Approximate values from a learned model

With ML-r2SCAN, we obtain for ScMgCo4Ga2 (P63/mmc) a shear modulus of elasticity of 52 GPa.

With ML-DD-RSH-CAM, we obtain for the point defect Li_Sr in monoclinic WCaSr2O6 (remark: further charges may be stable) a (0/−) charge transition level above the VBM of 2.3 eV.

Calculations on Cu2PdSb2 (Pmn2_1, No. 31) with ML-r2SCAN yield a shear modulus of elasticity of 27 GPa.

With ML-HSEsol, we obtain for ThGe (Amm2) (remark: without LO-TO splitting) a top zone-centre optical mode of 165 cm⁻¹.

Calculations on In0.375Ga0.625As0.875Sb0.125/InP on In0.625Al0.375As(001) with ML-HSE06+SOC (remark: this method failed a lab check) yield a CBO (InP − In0.375Ga0.625As0.875Sb0.125) of 0.3 eV.

Calculations on the neutral point defect V_Sr in Ag4MgCa2Sr (R-3m, No. 166) (Sr-rich) with ML-r2SCAN yield a defect formation enthalpy ΔHf of 1.7 eV.

With ML-r2SCAN, we obtain for OsMgGeF6 (P-31c, No. 163) a predicted band-gap energy of 1.8 eV.

Calculations on the (2 1 0) face of Ga2SbSe (P4/mmm, No. 123) with ML-r2SCAN yield a WF of 4.6 eV.